Approximate values from a learned model for known or invented materials (not first-principles results).

an ML model of the study of adsorption in HSE06+D4 (starting from r²SCAN+rVV10's structures) predicts that the (110) surface of La5PtCu2 (I4/mcm) has a S adsorption energy (HSE06+D4) of -3.75 eV.
an ML model of a dielectric-dependent hybrid + SOC predicts that Ca0.5Pb0.5HfO3/SrZr0.25Ti0.75O3 on La0.5Bi0.5Al0.25In0.75O3(001) (remark: this method failed a lab check) has a conduction band discontinuity ΔE_c (positive if higher in SrZr0.25Ti0.75O3) of -1.71 eV.
ML-HSE06 + SOC gives In0.1875Al0.0625Ga0.75As/GaAs on InP(110) (remark: this method failed a lab check) a conduction band discontinuity ΔE_c (positive if higher in GaAs) of 0.00 eV.
ML-r²SCAN predicts that the Ca-Zn-In-Ga compound Ca2Zn3InGa4 (P-4m2) has a bulk modulus B of 63 GPa.
ML-r²SCAN predicts that strontium protactinium nitride (SrPa2N4) (Cmcm) has a bulk modulus B of 146 GPa.
ML-r²SCAN predicts that palladium indium arsenide (Pd6In2As) (P-4m2) has a plasma frequency of 4.33 eV.
ML-r²SCAN gives Zr10Ge6B (P-31m) a predicted E_gap of 0.00 eV.
ML-r²SCAN with HSE06 band edges predicts that the YSn3/β-Ga2O3 (010) contact (remark: this method failed a lab check) has an E_c − E_F at the interface of 0.29 eV.